Estimates for ideal, clean interfaces

Within estimated r2SCAN+rVV10, the cubic YZn(100)/body-centered cubic K(100) interface is found to have a work of separation of 0.88 J/m².
the hexagonal LaZn5(10-10)/tetragonal ZrSiSe(001) interface was studied in estimated r2SCAN+rVV10, where its work of separation equals 1.25 J/m².
the hexagonal V2AlC(0001)/monoclinic MgWO4(110) interface was studied in estimated r2SCAN+rVV10 (remark: this method failed a lab check: work of separation), where its work of separation equals 2.25 J/m².
the orthorhombic CoB(110)/rhombohedral PdCoO2(01-12) interface was studied in estimated r2SCAN+rVV10, where its work of separation equals 2.72 J/m².
Within estimated r2SCAN+rVV10, the cubic Mo3Ga(111)/orthorhombic TaVO5(010) interface (remark: this method failed a lab check: work of separation) is found to have a work of separation of 2.07 J/m².
I-43d Bi4Si3O12(110) on Fm-3m K2S(110) was studied in estimated r2SCAN+rVV10, where its work of separation equals 0.95 J/m².
Within estimated r2SCAN+rVV10, P42/mnm TaO2(100) on Pm-3m Ni3Si(110) is found to have a work of separation of 2.01 J/m².
Within estimated r2SCAN+rVV10, Pm-3m Ni3Si(100) on P4132 Ta3Al2C(100) is found to have a work of separation of 5.13 J/m².
Nb(110) in contact with Si-terminated Ti3SiC2(0001) was studied in estimated r2SCAN+rVV10 (remark: this method has passed no lab check, and failed one on pairs that react), where its work of separation equals 4.74 J/m².
P63mc ZnS(0001)A on R-3m Bi2Te2S(0001) was studied in estimated r2SCAN+rVV10, where its work of separation equals 0.22 J/m².
Within estimated r2SCAN+rVV10, Rh(111) in contact with Ni2Si(210) (remark: this method has passed no lab check, and failed one on pairs that react) is found to have a work of separation of 4.42 J/m².
Pm-3m ErMg(100) on I-42m Cu2CdSnS4(001) was studied in estimated r2SCAN+rVV10 (remark: this method failed a lab check: work of separation), where its work of separation equals 3.71 J/m².
the B2 TmTl(110)/rhombohedral perovskite PrAlO3(11-20) interface was studied in estimated r2SCAN+rVV10 (remark: this method failed a lab check: work of separation), where its work of separation equals 2.18 J/m².
Within estimated r2SCAN+rVV10, Rh(001) in contact with HfSi(210) (remark: this method has passed no lab check, and failed one on pairs that react) is found to have a work of separation of 5.29 J/m².
Within estimated r2SCAN+rVV10, the orthorhombic YGe(111)/tetragonal Nb3B2(111) interface is found to have a work of separation of 3.05 J/m².
Within estimated r2SCAN+rVV10, the orthorhombic TiSi(110)/monoclinic Cu6Sn5(100) interface is found to have a work of separation of 2.38 J/m².
Within estimated r2SCAN+rVV10, Pm-3m YB6(110) on P21/m HfS3(001) (remark: this method failed a lab check: work of separation) is found to have a work of separation of 1.1 J/m².
F-43m VFeSb(110) on Cmcm BaPdS2(110) was studied in estimated r2SCAN+rVV10, where its work of separation equals 1.25 J/m².
the trirutile ZnSb2O6(100)/trirutile-type MgTa2O6(100) interface was studied in estimated r2SCAN+rVV10, where its work of separation equals 3.11 J/m².
Within estimated r2SCAN+rVV10, the cubic NiAl(110)/MgCu2-type ZrW2(110) interface is found to have a work of separation of 3.89 J/m².
I-42d AgAlSe2(101) on Pa-3 RuTe2(110) was studied in estimated r2SCAN+rVV10, where its work of separation equals 0.7 J/m².
Within estimated r2SCAN+rVV10, the orthorhombic Zr3AlN(021)/β-Co(100) interface is found to have a work of separation of 4.22 J/m².
Within estimated r2SCAN+rVV10, the cubic ZnS(100)/trigonal SrMg2As2(0001) interface is found to have a work of separation of 1.05 J/m².
the orthorhombic ScAlN2(110) [wurtzite (10-10)]/cubic SrTiO3(110) interface was studied in estimated r2SCAN+rVV10, where its work of separation equals 1.55 J/m².